Formula & Theory & Remark & Valence offset (film less substrate) [eV] \\
\hline
Fd-3m ZnAl$_{2}$O$_{4}$(110)/P4/nmm LaOF(100) junction, lattice match 3 & ML-r²SCAN+rVV10 with HSE06 band edges & - & -0.68 \\
Pnma GeSe(100)/P-3m1 Nd$_{2}$O$_{2}$Se(01-11) junction & ML-r²SCAN+rVV10 with HSE06 band edges & 4f levels left out & 0.98 \\